Crystal & Symmetry & Case & Functional & Remark & Result \\
\hline
neodymium yttrium iridium sulfide NdYIr₂S₆ & P2₁/m & S-site vacancy, under the most favorable growth conditions for the defect & ML-r2SCAN with HSE06 band edges & further charges may be stable & formation energy with the Fermi level at midgap 1.72 eV \\
Be3ZnB8O16 & P21 & Be on B's site, in the growth that favours it most & ML-r2SCAN with HSE06 band edges & further charges may be stable & formation energy with the Fermi level at midgap -0.94 eV \\
Ag4SiSe4 & I-4 & Si vacancy, in the growth that favours it most & ML-r2SCAN+rVV10 with HSE06 band edges & further charges may be stable & formation energy with the Fermi level at midgap 1.65 eV \\
bismuth oxyselenide & I4/mmm & Pt interstitial defect & an ML model of the study of a defect (r2SCAN, against HSE06's band edges) & further charges may be stable & energy of formation of the defect with the Fermi energy at the gap centre, in the growth limit that favours it 2.33 eV \\
LiTa3O8 & P21/c & Re on Ta's site & an ML model of the study of a defect (r2SCAN, against HSE06's band edges) & further charges may be stable & energy of formation of the defect with the Fermi energy at the gap centre, in the growth limit that favours it 0.60 eV \\
rubidium yttrium magnesium telluride RbYMgTe₃ & Cmcm & F atom occupying a Te lattice site & an ML model of the study of a defect (r2SCAN+rVV10, against HSE06's band edges) & further charges may be stable & energy of formation of the defect with the Fermi energy at the gap centre, in the growth limit that favours it 1.03 eV \\
calcium gallium oxide Ca₃Ga₄O₉ & Cmm2 & Mg interstitial defect & an ML model of the study of a defect (r2SCAN, against HSE06's band edges) & further charges may be stable & energy of formation of the defect with the Fermi energy at the gap centre, in the growth limit that favours it -0.63 eV \\
GaB₃N₄ & Pmn2₁ & Ge atom occupying a B lattice site, under the most favorable growth conditions for the defect & ML-r2SCAN with HSE06 band edges & further charges may be stable & formation energy with the Fermi level at midgap 3.16 eV \\
ordered BeTe₀.₇₅Se₀.₂₅ & P4̄m2 & Al atom occupying a Be lattice site, under the most favorable growth conditions for the defect & ML-r2SCAN with HSE06 band edges & further charges may be stable & formation energy with the Fermi level at midgap 0.57 eV \\
Ag₂MgGeTe₂Se₂ & C2 & Ca atom occupying a Mg lattice site, under the most favorable growth conditions for the defect & ML-r2SCAN+rVV10 with HSE06 band edges & further charges may be stable & formation energy with the Fermi level at midgap 0.76 eV \\
strontium selenogallate & Cccm & Se-on-Ga antisite defect, under the most favorable growth conditions for the defect & ML-r2SCAN+rVV10 with HSE06 band edges & further charges may be stable & formation energy with the Fermi level at midgap 1.64 eV \\
LiGeSe2 & P-1 & Li on Ge's site & an ML model of the study of a defect (r2SCAN+rVV10, against HSE06's band edges) & further charges may be stable & energy of formation of the defect with the Fermi energy at the gap centre, in the growth limit that favours it 1.17 eV \\
Ag₂In₂TeSe₃ & C2 & Co atom occupying an In lattice site, under the most favorable growth conditions for the defect & ML-r2SCAN+rVV10 with HSE06 band edges & further charges may be stable & formation energy with the Fermi level at midgap 0.79 eV \\
calcium zirconium oxide & Pnma & Zr-site vacancy, under the most favorable growth conditions for the defect & ML-r2SCAN with HSE06 band edges & further charges may be stable & formation energy with the Fermi level at midgap 2.81 eV \\
rubidium vanadium selenide Rb₂VSe₃ & Fmmm & Rb-on-vanadium antisite defect, under the most favorable growth conditions for the defect & ML-r2SCAN+rVV10 with HSE06 band edges & further charges may be stable & formation energy with the Fermi level at midgap 2.60 eV \\
ZnInAsSe & R3m & Cu interstitial defect & an ML model of the study of a defect (r2SCAN+rVV10, against HSE06's band edges) & further charges may be stable & energy of formation of the defect with the Fermi energy at the gap centre, in the growth limit that favours it 0.97 eV \\
ordered ZnSe₀.₇₅S₀.₂₅ & R3m & Co interstitial defect & an ML model of the study of a defect (r2SCAN, against HSE06's band edges) & further charges may be stable & energy of formation of the defect with the Fermi energy at the gap centre, in the growth limit that favours it 1.87 eV \\
zinc telluride & - & Te-site vacancy, under the most favorable growth conditions for the defect & ML-r2SCAN with HSE06 band edges & further charges may be stable & formation energy with the Fermi level at midgap 2.50 eV \\
Be₈Zn₄Te₃Se₉ & P1̄ & Se-on-Te antisite defect, under the most favorable growth conditions for the defect & ML-r2SCAN+rVV10 with HSE06 band edges & further charges may be stable & formation energy with the Fermi level at midgap -0.08 eV \\
ordered Zr₀.₅Ti₀.₅O₂ & P2/c & Rh atom occupying an O lattice site, under the most favorable growth conditions for the defect & ML-r2SCAN with HSE06 band edges & further charges may be stable & formation energy with the Fermi level at midgap 2.75 eV \\
lithium palladium oxide Li₂PdO₂ & Immm & F atom occupying an O lattice site, under the most favorable growth conditions for the defect & ML-r2SCAN with HSE06 band edges & further charges may be stable & formation energy with the Fermi level at midgap 2.18 eV \\
Mg3N2 & Ia-3 & Al on N's site, in the growth that favours it most & ML-r2SCAN with HSE06 band edges & further charges may be stable & formation energy with the Fermi level at midgap 4.27 eV \\
ordered Sn₀.₅Si₀.₅S₂ & I4̄ & interstitial Sn, under the most favorable growth conditions for the defect & ML-r2SCAN with HSE06 band edges & further charges may be stable & formation energy with the Fermi level at midgap 1.69 eV \\
Ti₂GaCu₃PoO₉ & P1̄ & Cu-on-Ga antisite defect, under the most favorable growth conditions for the defect & ML-r2SCAN with HSE06 band edges & further charges may be stable & formation energy with the Fermi level at midgap -0.15 eV \\
La₂Sc₂SnGeSe₈ & Fd3̄m & Mg atom occupying a La lattice site, under the most favorable growth conditions for the defect & ML-r2SCAN+rVV10 with HSE06 band edges & further charges may be stable & formation energy with the Fermi level at midgap 0.21 eV \\
Si2AuAlTe4 & I-42m & interstitial H & an ML model of the study of a defect (r2SCAN, against HSE06's band edges) & further charges may be stable & energy of formation of the defect with the Fermi energy at the gap centre, in the growth limit that favours it 1.18 eV \\
LuTaO4 & P2/c & Zr on Lu's site, in the growth that favours it most & ML-r2SCAN with HSE06 band edges & further charges may be stable & formation energy with the Fermi level at midgap -1.25 eV \\
Ga₂SiS & I4̄2d & S-on-Ga antisite defect, under the most favorable growth conditions for the defect & ML-r2SCAN with HSE06 band edges & further charges may be stable & formation energy with the Fermi level at midgap 2.29 eV \\
strontium iridium tantalum oxide Sr₂IrTaO₆ & P6₃/mmc & K atom occupying a Sr lattice site & an ML model of the study of a defect (r2SCAN, against HSE06's band edges) & further charges may be stable & energy of formation of the defect with the Fermi energy at the gap centre, in the growth limit that favours it -0.91 eV \\
silver holmium telluride AgHoTe₂ & Pna2₁ & Ca atom occupying a Ho lattice site & an ML model of the study of a defect (r2SCAN, against HSE06's band edges) & further charges may be stable & energy of formation of the defect with the Fermi energy at the gap centre, in the growth limit that favours it -0.09 eV \\
Ba5Mo2N7 & P-1 & O on N's site, in the growth that favours it most & ML-r2SCAN with HSE06 band edges & further charges may be stable & formation energy with the Fermi level at midgap 0.56 eV \\
ordered ZnTe₀.₅Se₀.₅ & Cm & Te-on-Zn antisite defect, under the most favorable growth conditions for the defect & ML-r2SCAN+rVV10 with HSE06 band edges & further charges may be stable & formation energy with the Fermi level at midgap 2.23 eV \\